Approximate values: calculated results with some random noise added.

Entry for the C-doped Cu Σ3(111) grain boundary (interstitial site 1, 5-fold supercell): approximate DFT (r2SCAN) E$_{seg}$ per defect = about -0.37 eV.
According to approximate LDA (Quantum ESPRESSO, on a learned potential's structure), the E$_{seg}$ per defect for Cu Σ9(221) GB + O_i (site 1) + S_Cu (tight site) equals about -0.59 eV.
The approximate r2SCAN (VASP, on a learned potential's structure, cutoff ev: 450, mesh ang: 32, semicore: True) data give the E$_{seg}$ per defect for a Σ7(123) grain boundary in Mo, second form, with C in hole 1 and C for its tight atom as -1.58 eV.
If approximate DFT (r2SCAN) is used for the Rh Σ9(221) GB with interstitial S at site 1, the resulting E$_{seg}$ per defect is -0.8 eV.
In the approximate r2SCAN (VASP, on a learned potential's structure, cutoff ev: 450, mesh ang: 32, semicore: True) description of a Ru (10$\bar{1}$1) grain boundary with C at interstitial site 1 and O at interstitial site 3, the E$_{seg}$ per defect is about -0.79 eV.
According to approximate DFT (r2SCAN), the E$_{seg}$ per defect for the Rh Σ5(210) GB with interstitial B (site 1) and substitutional Si (large-volume site) equals -0.79 eV.
